Surrogate-model predictions

[surrogate HSE06] baddeleyite-type HfO2, nearest-neighbor pair of a Li atom at an interstitial site and W on the Hf site (remark: shallow levels aren't counted): thermodynamic charge transition level (+3/+2) from the valence band = 2.63 eV
[ML-predicted DFT-HSE06] AlN, complex of vanadium at an interstitial site and manganese replacing aluminum (remark: shallow levels aren't counted): (0/+) level relative to the valence band maximum = 3.33 eV